compound & space group & theory & compression modulus [GPa] \\
\hline
UMn6Nb6Ge8 & P2/c & ML-r²SCAN & 130 \\
Sr2AlO3Br & P4/nmm & ML-r²SCAN & 52 \\
TbRu2CIn & Cmcm & ML-r²SCAN & 156 \\
TlMnTe2 & P-3m1 & ML-r²SCAN & 36.0 \\
Cs12Ag6ErTa5Te24 & F222 & ML-r2SCAN+rVV10 & 14.3 \\
GeB2Te3W3 & P312 & ML-r²SCAN & 51.1 \\
Ca3Sc2Sn3O12 & Ia-3d & ML-r²SCAN & 113 \\
MnZr4N5 & I4/m & ML-r²SCAN & 241 \\
Ir3RuN2O14 & P21212 & ML-r²SCAN & 106 \\
Ni3ZrSi5 & C2/c & ML-r²SCAN & 171 \\
CaSc2Mn2B2C20 & Cm & ML-r²SCAN & 118 \\
ZrInCu2 & Pmmn & ML-r²SCAN & 123 \\